Machine-learning estimates for materials that may not exist (not first-principles results)

When trigonal strontium zinc vanadium fluoride SrZnVF6 (space group P312, #149) is calculated with ML-r²SCAN+U, the hole density of states mass is 35.5 m_e. When monoclinic C7H17NaO10 (space group P21, #4) is calculated with ML-r²SCAN+rVV10, the hole density of states mass is 11.7 m_e. We ran ML-DFT-r2SCAN on monoclinic Cu3 O16 P4 Ti1 (space group Pm, #6) and found that its hole density of states mass is 4.8 m_e. When monoclinic At1 Mg2 N2 (space group C2/c, #15) is calculated with ML-DFT-r2SCAN, the hole density of states mass is 3.38 m_e. We ran ML-r²SCAN+U on orthorhombic nickel molybdenum platinum oxide NiMo3PtO8 (space group P212121, #19) and found that its hole density of states mass is 5.4 m_e. We ran ML-r²SCAN+U on rhombohedral strontium zinc fluoride SrZn2F6 (space group R-3m, #166) and found that its hole density of states mass is 11.6 m_e. When orthorhombic rubidium lithium neptunium selenide RbLiNpSe3 (space group Cmcm, #63) is calculated with ML-r²SCAN+rVV10, the hole density of states mass is 4.3 m_e. We ran ML-r²SCAN+rVV10 on orthorhombic barium calcium selenide Ba2CaSe3 (space group Immm, #71) and found that its hole density of states mass is 1.31 m_e.